Rough figures, taken from calculations and perturbed at random.

Within the approximate r²SCAN approximation, the energy change on moving the impurity from bulk germanium to the interface for the Ge/Si0.25Ge0.75(001) heterojunction with an interfacial Ge or Si atom replaced by Ga (areal density 0.79 × 10¹⁴ cm⁻²) (remark: the alloy is an ordered stand-in) takes the value 0.06 eV.
Estimated EF − Ev at the interface for ZnWO4(110) with a ZrSiSe(001) overlayer (remark: this method failed a lab check: a barrier's change between two metals on one substrate) (approximate r2SCAN+rVV10 with HSE06 band edges): 4.44 eV.
The entry for substitutional Sb on Si site 1 of plane 4, with 4 Si nearest neighbors, in sample 3 of an amorphous Ni0.50Si0.50 contact to Si records the approximate r2SCAN (VASP, relaxed) change in n-type Schottky barrier height as -1.16 eV.
For the conduction band offset of the top layer with respect to the bottom layer for BiOCl on Mo0.75W0.25Se2, the approximate r2SCAN+rVV10 with HSE06 band edges value is about -0.79 eV.
Approximate r2SCAN+rVV10 with HSE06 band edges valence band offset of the film with respect to the substrate for a SrHBr(001)/CaNb2O4(100) stack: about -3.01 eV.
Our approximate HSE estimate of the pairing energy for neutral pair from neutral constituents (isolated defects minus complex) for an oxygen monovacancy complexed with a sulfur substitutional on oxygen (V_O–S_O) in ZnO is -0.6 eV.
Approximate r²SCAN puts the impurity-induced band-offset change (Ge minus Si) for interstitial O at the Ge/Si(110) interface (areal density 1.59 × 10¹⁴ cm⁻²) at 0.00 eV.
Here the trap level Et − Ev (+1/0) for a lanthanum substitutional on zirconium (La_Zr) in monoclinic ZrO2 (remark: the host may rearrange around La_Zr(+1)) is given by approximate HSE as about 0.33 eV.
Here the metastable trap depth Ec − Et (-2/-3) for La on Hf's site next to Sr on Hf's site in HfZrO4 (Pc, an ordered alloy) is given by approximate HSE as about 4.55 eV.
The approximate r²SCAN functional places the segregation energy E_seg from the In0.5Ga0.5As interior for selenium substituted for arsenic at the interface of In0.5Al0.5As grown on In0.5Ga0.5As(001) (areal density 0.72 × 10¹⁴ cm⁻²) at 0.06 eV.
Estimated Ec − EF at the interface for Si2N2O(110) with a Pt3Si(110) overlayer (remark: this method failed a lab check: a barrier's change between two metals on one substrate) (approximate r2SCAN+rVV10 with HSE06 band edges): about 4.2 eV.
The lowest energy found at a separation of 2.52 Å relative to the nearest-neighbor pair (charge state +2) for nitrogen on a lattice site complexed with arsenic on a lattice site (N_C–As_C) in diamond (C), according to approximate r²SCAN, is about 0.4 eV.
For migration of the O_C–V_C pair in 3C-SiC (charge state +2), approximate HSE gives the 3D migration barrier as 4.52 eV.
The table lists the approximate r²SCAN 3D migration barrier for chlorine diffusing interstitially in MgO (charge state +1) as about 2.8 eV.
Based on approximate HSE, the valence band offset of Si0.5Ge0.5 with respect to Si for the heterojunction formed by Si0.5Ge0.5 on (001)-oriented Si (remark: the alloy is an ordered stand-in) is estimated at about 0.58 eV.
Q: What is the approximate r2SCAN+rVV10 work of separation (WoS) for the BaPd(010)/BiCuS2(001) interface (remark: this method failed a lab check: work of separation)? A: 1.5 J/m^2.
For a titanium substitutional on gallium complexed with a germanium substitutional on gallium (Ti_Ga–Ge_Ga) in monoclinic Ga2O3, the pairing energy for neutral pair from neutral constituents (isolated defects minus complex) expected from approximate HSE is -0.06 eV.
The approximate HSE functional places the trap depth Ec − Et (+4/+2) for a sulfur substitutional on oxygen complexed with an indium substitutional on gallium (S_O–In_Ga) in β-Ga2O3 (remark: In_Ga–S_O(+4) may not be converged) at 2.7 eV.
